# Properties predicted by machine learning for materials that may not exist (not simulated directly)

crystal  space group  case  theory  remark  result
Ti3Au/SiGe (001) metal-semiconductor junction  -  -  ML-DFT-r2SCAN  -  interfacial energy 0.0 J/m²
MoPMn  P213  -  ML-DFT-r2SCAN  without LO-TO splitting  highest optical phonon frequency at Γ 397 cm^-1
Zn3S4  Fd-3m, #227  -  ML-DFT-r2SCAN  -  ħω_p (r²SCAN) 3.1 eV
a-Al2O3 covered by largely disordered HfPt  -  -  ML-DFT-r2SCAN  a learned potential made the glass; this method failed a lab check  effective metal work function 3.8 eV
Si–Al–Y–O glass (20.5 at.% Si, 14 at.% Al, 1.4 at.% Y and 64.1 at.% O)  -  -  an ML model of a learned potential  -  mass density (ρ) 2.5 g/cm³
WCu  Pmma, #51  one copper and one tungsten atom with their lattice sites swapped, charge: 0  ML-DFT-r2SCAN  -  site-exchange energy for two neighboring atoms 1.4 eV
Sr2SeSF3  R-3m  (01-15) surface  ML-RPBE  -  specific surface energy 0.2 J/m²
Si–Zn–Ta–O glass (17.3 at.% Si, 13.7 at.% Zn, 5.9 at.% Ta and 63.1 at.% O)  -  -  ML-DFT-HSE06  a learned potential made the glass  predicted band gap including tail states 5.0 eV
gamma-Li2BeSiO4  -  -  ML-DFT-r2SCAN  -  static dielectric constant ε_0 6.4
Al  P4132  dilute Zn solute  ML-DFT-r2SCAN  -  E_sol relative to the pure solute element 0.2 eV
amorphous Ti51Hf33Al8N8 oxide  -  -  ML-r²SCAN+rVV10  a learned potential made the glass  formation energy E_f -3.4 eV per atom
amorphous Y54Hf46 oxynitride with 41% N  -  -  ML-r²SCAN+rVV10  a learned potential made the glass  formation energy E_f -2.9 eV per atom